Within ML-DFT (r2SCAN), Cr12Sc4As3P8 [Cmmm, No. 65] is found to have a G-modulus of 71 GPa. P-3m1 PtTe2(0001) on F-43m ZnS(111)B, fit 3 was studied in ML-r²SCAN+rVV10 with HSE06 band edges (remark: this method failed a lab check), where its Schottky barrier height for electrons equals 2.43 eV. The Sn_Ge + Ge_Sn antisite pair in GeSn4O10 [P-1, No. 2] (charge: 0) was studied in ML-DFT (r2SCAN), where its defect formation energy E_form of a closely spaced antisite pair equals -0.13 eV. Within ML-DFT (r2SCAN), the Al3W2Si (1 0 0) surface [P4332, No. 212] is found to have a specific surface energy of 2.03 J/m^2.